| compound | symmetry | case | functional | remark | result |
|---|---|---|---|---|---|
| chalcopyrite CaGeN2(110) grown on cubic ScPt3(110) | - | - | ML-r2SCAN+rVV10 | this method failed a lab check | work of separation W_sep 2.84 J m-2 |
| Al4GeS4 | Cc | - | ML-r2SCAN and r2SCAN+rVV10 | - | ε(0) 8.6 |
| La2Rh4GeSe3 | P4mm | - | ML-r2SCAN, quasi-harmonic to first order | - | r²SCAN orientation-averaged coefficient of linear thermal expansion at 300 K 12.4 10⁻⁶/K |
| amorphous Si69La20Y11 oxynitride with 38% N | - | - | ML-DFT (r2SCAN) | a learned potential made the glass | predicted band gap including tail states 3.34 eV |
| HfNbTc | Imma | - | ML-DFT (r2SCAN) | - | predicted band gap E_g 0.00 eV |
| InP0.375As0.625/In0.125Al0.875As0.5625Sb0.4375 heterojunction (substrate: AlAs0.5625Sb0.4375(001)) | - | - | ML-HSE06 + SOC | this method failed a lab check | CBO (In0.125Al0.875As0.5625Sb0.4375 − InAs0.625P0.375) 0.94 eV |
| tetragonal Al2 Co2 La1 | #139 | - | ML-DFT (r2SCAN) | - | plasma frequency 2.90 eV |
| a-LaPbOx (La:Pb = 51:49) | - | - | ML-r2SCAN+rVV10 | a learned potential made the glass | formation energy per atom -2.49 eV atom⁻¹ |
| rhombohedral Be3 Ge1 O9 Si2 | #166 | - | ML-hybrid DFT (HSE06) | - | predicted band gap E_g 5.98 eV |
| orthorhombic Ni1 O4 S1 | #63 | (110) surface plane, from the bulk band edges | ML-r2SCAN+U | - | valence band maximum below the vacuum level 9.54 eV |
| cubic As2 S3 | #206 | - | ML-r2SCAN+D4 | - | B_0 14.2 GPa |
| Zr7ReN8 | Fm-3m | (100) surface | an ML model of the study of adsorption in HSE06+D4 (starting from r2SCAN's structures) | - | H* adsorption energy ΔE_ads (hybrid DFT, HSE06+D4) -1.23 eV |
| cubic SrS(100) grown on hexagonal TaS2(0001) | - | - | ML-r2SCAN+rVV10 | this method failed a lab check | work of separation W_sep 0.46 J m-2 |
| amorphous Zn75Al19P6 oxide | - | - | ML-r2SCAN+rVV10 | a learned potential made the glass | material density 4.75 g cm⁻³ |
| tetragonal In | #141 | dilute solid solution of osmium | ML-DFT (r2SCAN) | - | solution energy relative to the elemental solute 2.23 eV |
| amorphous Sb70Mg30 oxynitride with 5% N | - | - | ML-r2SCAN+rVV10 | a learned potential made the glass | material density 5.39 g cm⁻³ |
| KNbO3/BaSnO3 heterojunction (substrate: BaZr0.5Sn0.5O3(001)) | - | - | an ML model of a dielectric-dependent hybrid + SOC | this method failed a lab check | CBO (BaSnO3 − KNbO3) -0.29 eV |
| a-Si-Ca-P-O-N (cation ratio Si:Ca:P = 68:24:8, N/(N+O) = 0.44) | - | - | ML-DFT (r2SCAN) | a learned potential made the glass | ε(0) 8.4 |
| tetragonal C1 Cs1 N2 O1 Sc1 | #129 | - | ML-hybrid DFT (HSE06) | - | predicted band gap E_g 3.79 eV |
| monoclinic O4 Pb1 Ti1 | #13 | - | ML-r2SCAN+rVV10 | - | E_form -2.21 eV atom⁻¹ |
| orthorhombic Ba1 O5 Sr2 Ti1 | #71 | V_{O} center | ML-DD-RSH-CAM | further charges may be stable | trap level E_t − E_v (+1/0) 4.74 eV |
| Cu with Mn in solid solution (500 K) | - | - | ML-DFT (r2SCAN) | - | Gibbs energy of GB segregation -0.24 eV |
| triclinic Ag7 Al7 Cd1 S7 Se8 | #2 | V_{Se} center | ML-hybrid DFT (HSE06) | further charges may be stable | acceptor ionization energy (0/−1) 2.02 eV |
| NiBr2·4H2O | P21/c | - | ML-hybrid DFT (HSE06) | - | predicted band gap E_g 4.78 eV |